These calculated values have been blurred a little, so none is exact

| formula | space group | system | method | result |
|---|---|---|---|---|
| HfO2 | Pca21 | complex of N on the O sublattice and C occupying one O site at nearest-neighbour separation | approximate HSE06 | ε(-1/-3) − E_V 3.71 eV |
| 4H-SiC | - | nearest-neighbor pair of silicon replacing a carbon atom and sulfur replacing a carbon atom | approximate HSE06 | +2/+1 level relative to the VBM 2.39 eV |
| Hf0.5Zr0.5O2 in hafnia's polar orthorhombic form, with Hf and Zr in alternate (001) planes | - | Mg at a Hf site beside a C_O substitution | approximate HSE06 | transition level above valence band (+2/-1) 3.4 eV |